Machine-learning estimates, not calculations

{"compound": "V2C(110) [Pbcn]/CoGa(110) [Pm-3m] interface", "method": "ML-r2SCAN+rVV10", "W_sep [J/m²]": 4.29}
{"compound": "TiSi(110) [Pnma]/ZrO2(110) [Pca21] interface", "method": "ML-r2SCAN+rVV10", "remark": "this method failed a lab check: work of separation", "W_sep [J/m²]": 1.84}
{"compound": "PtSi(100) [Pnma]/Ta2B(001) [I4/mcm] interface", "method": "ML-r2SCAN+rVV10", "W_sep [J/m²]": 4.23}
{"compound": "Bi(0001) coating on rock salt-structured CaO(110)", "method": "ML-r2SCAN+rVV10", "remark": "this method failed a lab check: a work of adhesion's change between two substrates", "W_sep [J/m²]": 0.63}
{"compound": "Zr2Se(110) [Pnnm]/LaPb3(100) [Pm-3m] interface", "method": "ML-r2SCAN+rVV10", "W_sep [J/m²]": 2.14}
{"compound": "Na(110) coating on FeSi-structured RhSi(110)", "method": "ML-r2SCAN+rVV10", "remark": "this method has passed no lab check, and failed one on pairs that react", "W_sep [J/m²]": 1.59}
{"compound": "AuZn(110) [Pm-3m]/NiS(02-21) [R3m] interface", "method": "ML-r2SCAN+rVV10", "W_sep [J/m²]": 1.51}
{"compound": "Ti3AlN(110) [Pm-3m]/TiAl(110) [P4/mmm] interface", "method": "ML-r2SCAN+rVV10", "W_sep [J/m²]": 3.42}
{"compound": "SiTe2(10-10) [P-3m1]/V3Ge(111) [Pm-3n] interface", "method": "ML-r2SCAN+rVV10", "W_sep [J/m²]": 3.09}
{"compound": "Ni3Si(100) [Pm-3m]/NiSi3P4(100) [I-42m] interface", "method": "ML-r2SCAN+rVV10", "remark": "this method failed a lab check: work of separation", "W_sep [J/m²]": 3.83}
{"compound": "AgTcO4(001) [I41/a]/ZrO2(100) [P42/nmc] interface", "method": "ML-r2SCAN+rVV10", "W_sep [J/m²]": 0.86}
{"compound": "Ti2AlC(0001) [P63/mmc]/Rb2O(111) [Fm-3m] interface", "method": "ML-r2SCAN+rVV10", "remark": "this method failed a lab check: work of separation", "W_sep [J/m²]": 0.39}
{"compound": "YSb(100) [Fm-3m]/CaS(100) [Fm-3m] interface", "method": "ML-r2SCAN+rVV10", "remark": "this method failed a lab check: work of separation", "W_sep [J/m²]": 0.4}
{"compound": "Ca(111) coating on molybdite-structured MoO3(100)", "method": "ML-r2SCAN+rVV10", "remark": "this method failed a lab check: a work of adhesion's change between two substrates", "W_sep [J/m²]": 4.07}
{"compound": "Pm-3m TbMg(100) on P-3m1 Sm2O2S(01-11)", "method": "ML-r2SCAN+rVV10", "remark": "this method failed a lab check: work of separation", "W_sep [J/m²]": 1.95}
{"compound": "Nb2AlC(0001) [P63/mmc]/InP(111)B [F-43m] interface", "method": "ML-r2SCAN+rVV10", "remark": "this method failed a lab check: work of separation", "W_sep [J/m²]": 3.73}